crystal; symmetry; theory; predicted band gap [eV]
CsCa2Al2Br3F26; No. 6; ML-HSE06; 5.48